Approximate values from a learned model (not first-principles results):

[ML-r²SCAN with HSE06 band edges] YIn3 on ZnSe(001) (remark: this method failed a lab check): ΦBn = 0.47 eV
[ML-r²SCAN with HSE06 band edges] Re3B/N-terminated diamond (110) interface (remark: this method failed a lab check): ΦBn = 2.57 eV
[ML-r²SCAN with HSE06 band edges] TiB/β-Ga2O3 (-201) interface (remark: this method failed a lab check): ΦBn = -0.33 eV
[ML-r²SCAN with HSE06 band edges] TiNi2Ga/ZnO (10-10) interface (remark: this method failed a lab check): ΦBn = -0.24 eV
[ML-r²SCAN with HSE06 band edges] ScPt/AlGaN2 (0001) interface (remark: this method failed a lab check): ΦBn = 1.67 eV
[ML-r²SCAN with HSE06 band edges] TaRu on Ga2AsP(110) (remark: this method failed a lab check): ΦBn = 1.03 eV
[ML-r²SCAN with HSE06 band edges] MoPt2Si3/ZnO (10-10) interface (remark: this method failed a lab check): ΦBn = -0.15 eV
[ML-r²SCAN with HSE06 band edges] Zr3Au/InP (110) interface (remark: this method failed a lab check): ΦBn = 0.31 eV
[ML-r²SCAN with HSE06 band edges] Nb3Ga/GaN (0001) interface (remark: this method failed a lab check): ΦBn = 0.68 eV
[ML-r²SCAN with HSE06 band edges] RhAs/InAlP2 (001) interface (remark: this method failed a lab check): ΦBn = 1.20 eV
[ML-r²SCAN with HSE06 band edges] PtPb4/O-terminated diamond (100) interface (remark: this method failed a lab check): ΦBn = 3.04 eV
[ML-r²SCAN with HSE06 band edges] Hf2Pd on InAlAs2(001) (remark: this method failed a lab check): ΦBn = 0.46 eV
[ML-r²SCAN with HSE06 band edges] RhTe2 on diamond(110) (remark: this method failed a lab check): ΦBn = 3.86 eV
[ML-r²SCAN with HSE06 band edges] LaRh3/AlGaAs2 (001) interface (remark: this method failed a lab check): ΦBn = 0.78 eV
[ML-r²SCAN with HSE06 band edges] TaCr2/Si (100) interface, with segregated Ir (remark: this method failed a lab check): ΦBn = 0.59 eV
[ML-r²SCAN with HSE06 band edges] LuSi/AlN (000-1) interface (remark: this method failed a lab check): ΦBn = 2.58 eV
[ML-r²SCAN with HSE06 band edges] CrB2/Si (111) interface (remark: this method failed a lab check): ΦBn = 0.58 eV
[ML-r²SCAN with HSE06 band edges] CuTe/diamond (110) interface (remark: this method failed a lab check): ΦBn = 3.84 eV
[ML-r²SCAN with HSE06 band edges] TaS2/ZnO (000-1) interface (remark: this method failed a lab check): ΦBn = 0.87 eV
[ML-r²SCAN with HSE06 band edges] Nb3Ge/ZnO (000-1) interface (remark: this method failed a lab check): ΦBn = 0.18 eV
[ML-r²SCAN with HSE06 band edges] Hf5Ga3 on AlN(0001) (remark: this method failed a lab check): ΦBn = 2.21 eV
[ML-r²SCAN with HSE06 band edges] HfMo2 on In2AsP(001) (remark: this method failed a lab check): ΦBn = -0.06 eV
[ML-r²SCAN with HSE06 band edges] CaAl2 on SiGe(110) (remark: this method failed a lab check): ΦBn = 0.65 eV
[ML-r²SCAN with HSE06 band edges] VNi2Ga/Si (111) interface, with segregated Sb (remark: this method failed a lab check): ΦBn = 0.31 eV
[ML-r²SCAN with HSE06 band edges] Nb3Te on c-BN(001) (remark: this method failed a lab check): ΦBn = 3.42 eV
[ML-r²SCAN with HSE06 band edges] TiCu2Al/Si (100) interface, with segregated S (remark: this method failed a lab check): ΦBn = 0.29 eV
[ML-r²SCAN with HSE06 band edges] Ta2B/GaP (110) interface (remark: this method failed a lab check): ΦBn = 1.05 eV
[ML-r²SCAN with HSE06 band edges] Ta2Co on Si(111) (remark: this method failed a lab check): ΦBn = 0.52 eV
[ML-r²SCAN with HSE06 band edges] Pd2Ge on Ge(111) (remark: this method failed a lab check): ΦBn = 0.64 eV
[ML-r²SCAN with HSE06 band edges] VPd2/SiGe (100) interface (remark: this method failed a lab check): ΦBn = 0.75 eV
[ML-r²SCAN with HSE06 band edges] RuSb/SiGe (100) interface (remark: this method failed a lab check): ΦBn = 0.74 eV
[ML-r²SCAN with HSE06 band edges] La3Se4/AlGaN2 (000-1) interface (remark: this method failed a lab check): ΦBn = 2.18 eV